A fitted model's guesses for real and hypothetical materials

orthorhombic YNiZn [#63] by ML-r²SCAN => plasma energy ħω_p 4.53 eV